formula & symmetry & functional & result \\
\hline
SSeSr$_6$Te$_4$ & Pc & ML-DFT-HSE06 & clamped-ion dielectric permittivity ε(∞) 5.13 \\
ErIF2 & R-3m & ML-DFT-r2SCAN & r2SCAN high-frequency relative permittivity 3.33 \\
lithium iron niobium oxide (Li$_4$FeNb$_3$O$_{12}$) & R3 & ML-DFT-r2SCAN & r2SCAN high-frequency relative permittivity 6.45 \\
BF$_3$ & Im$\bar{3}$ & ML-DFT-r2SCAN & r2SCAN high-frequency relative permittivity 1.86 \\
Sc2Se2S & Fddd & ML-DFT-HSE06 & clamped-ion dielectric permittivity ε(∞) 7.48 \\
strontium calcium manganese oxide (Sr$_{24}$Ca$_7$MnO$_{32}$) & R3m & ML-DFT-HSE06 & clamped-ion dielectric permittivity ε(∞) 3.30 \\
BrF$_3$Si & P2$_1$/c & ML-DFT-r2SCAN & r2SCAN high-frequency relative permittivity 2.10 \\
Cs2SrUSe4 & P2/m & ML-DFT-r2SCAN & clamped-ion dielectric permittivity ε(∞) 4.93 \\
ZrAs8O18 & Pmna & ML-DFT-r2SCAN & clamped-ion dielectric permittivity ε(∞) 3.61 \\
K2Te2O5 & P21/c & ML-DFT-HSE06 & clamped-ion dielectric permittivity ε(∞) 3.19 \\
Ba$_6$F$_{21}$NW$_3$ & Cmcm & ML-DFT-HSE06 & clamped-ion dielectric permittivity ε(∞) 2.56 \\
OS & P2$_1$2$_1$2$_1$ & ML-DFT-r2SCAN & r2SCAN high-frequency relative permittivity 3.40 \\